Estimates from a network trained on simulations (not calculations)

* La3Mg3Ge4Pd4Pt4 (space group Amm2): ML-r2SCAN plasma frequency ωp 3.3 eV
* Ti3Nb2P3 (space group P63/mcm): ML-r2SCAN plasma frequency ωp 3.0 eV
* Y3NiIn3Ge2 (space group P-62m): ML-r2SCAN plasma frequency ωp 3.2 eV
* In6ClAl2 (space group P-62m): ML-r2SCAN plasma frequency ωp 5.7 eV
* Sc5In5Ag8Sn2 (space group P4/mmm): ML-r2SCAN plasma frequency ωp 3.8 eV
* SrTi2Ir2B (space group P4/mmm): ML-r2SCAN plasma frequency ωp 3.2 eV
* Nb3Hf (space group Pm-3n): ML-r²SCAN, from the Fermi surface directionally averaged Drude plasma energy 4.8 eV
* La6Y3BiTe4 (space group Cmcm): ML-r²SCAN+rVV10 plasma frequency ωp 2.3 eV